Approximate values from a learned model for materials that may not exist (not simulated directly):

When the (001) surface of Y3InSe6 [Cmc21] is calculated with ML-r2SCAN meta-GGA, the ionization energy is 5.81 eV.